CaPrSb2 (10-17) surface in R-3m, no. 166 / ML-r2SCAN meta-GGA / surface energy γ: 0.6 J/m^2
TiSnF6 in P1, no. 1 / ML-r2SCAN meta-GGA / optical permittivity ε_opt: 2.9
Y6Pd13In4 in Im-3m, no. 229 / ML-r2SCAN meta-GGA / estimated Eg: 0.0 eV
amorphous germanium-silicon-selenium-sulfur (28 at.% Ge, 13 at.% Si, 10 at.% Se and 49 at.% S) / ML-HSE06 hybrid DFT (remark: a learned potential made the glass) / estimated bandgap without tail states: 2.7 eV
HoTl(100)/MgTa2O6(101) contact / ML-r²SCAN+rVV10 with HSE06 band edges (remark: this method failed a lab check; 4f levels left out) / ΦBn: 0.3 eV
Ba3La2O6 in I4/mmm, no. 139, K_Ba / ML-HSE06 hybrid DFT (remark: further charges may be stable) / (+/0) level relative to the valence band maximum: 0.3 eV
MnGa3Fe2Pt3Rh3 in P4/mmm / ML-r2SCAN meta-GGA / ωp: 3.9 eV
Y4ZnSe3 in Pm-3m, neutral Zn vacancy, Zn-rich / ML-r2SCAN meta-GGA / defect formation energy: 1.3 eV
Cu3In electrode on Al2O3 / ML-r2SCAN meta-GGA (remark: a learned potential made the glass; this method failed a lab check) / effective metal work function: 4.1 eV
BaCa3Ni4(SO4)8 (10-1) surface in C2, no. 5 / ML-r2SCAN meta-GGA / surface energy γ: 0.5 J/m^2
La3AlO in Cmcm, no. 63 / ML-r²SCAN+rVV10 / estimated Eg: 0.0 eV
CaTe in F-43m, no. 216, temperature: 300 / ML-r2SCAN meta-GGA / κL (avg., isotopically pure, 300 K, r2SCAN-BTE): 3 W/(m·K)